Surrogate-model predictions

Formula; Space group; System; Functional; Result
wurtzite AlN; P63mc; B_Al substitutional defect and Mo on the Al sublattice on neighbouring sites; estimated HSE06; binding energy (positive if they attract) (B_Al(0) + Mo_Al(0) → B_Al–Mo_Al(0)) 0.34 eV
monoclinic HfO2; P21/c; As on Hf's site next to a vacancy of O; ML-HSE06; pair binding energy for a Fermi level at the conduction band's bottom 1.81 eV
diamond cubic Si; -; Cl on Si's site next to interstitial O; ML-HSE06; binding energy (positive if they attract) (Fermi level at the valence band's top) 0.51 eV
4H-SiC; -; Cr_Si-C_i pair; surrogate HSE06; binding energy (positive if they attract) (Fermi level at mid-gap) 1.81 eV